Surrogate-model predictions

With ML-r2SCAN+rVV10, we obtain for the orthorhombic TiSi(210)/cubic K2PtCl6(100) interface (remark: this method failed a lab check: work of separation) a work of separation of 0.5 J/m2. Calculations on the monoclinic V2O5(001)/cubic Cs2GeF6(111) interface with ML-r2SCAN+rVV10 yield a work of separation of 0.1 J/m2.